Estimates from a network trained on simulations for possibly hypothetical materials:

Crystal; Theory; Remark; Formation energy [eV/atom]
amorphous P₅₉C₃₃H₈ (mass density 2.341 g cm⁻³); ML-r2SCAN+rVV10; a learned potential made the glass; 0.20
amorphous In36Se64; ML-r2SCAN+rVV10; a learned potential made the glass; -0.54
amorphous As₄₃Te₄₁Si₁₆; ML-r2SCAN+rVV10; a learned potential made the glass; 0.07
amorphous Nb₂O₅-TiO₂-WO₃-SiO₂ (molar ratio 48.1:26.7:14.8:10.4); ML-r2SCAN+rVV10; a learned potential made the glass; -2.84
amorphous In₀.₇W₀.₃O₀.₅₂N₀.₉₆; ML-r2SCAN+rVV10; a learned potential made the glass; -0.92
amorphous B₂O₃-La₂O₃ (41 mol% La₂O₃, balance B₂O₃); ML-r2SCAN+rVV10; a learned potential made the glass; -3.16
amorphous Hf50Si30Y20 oxynitride with 24% N; ML-r2SCAN+rVV10; a learned potential made the glass; -3.03
amorphous Nb30Te29Mo25W16 oxide; ML-r2SCAN+rVV10; a learned potential made the glass; -2.14
amorphous Si74Hf22Ti4 oxide; ML-r2SCAN+rVV10; a learned potential made the glass; -3.12
amorphous GeO₂-B₂O₃ (molar ratio 95.3:4.7); ML-r2SCAN+rVV10; a learned potential made the glass; -1.77
amorphous Te₆₉Si₁₆Sb₈Ge₇; ML-r2SCAN+rVV10; a learned potential made the glass; 0.04
amorphous Si₆₂Ge₂₀B₁₄Hf₄; ML-r2SCAN; a learned potential made the glass; 0.22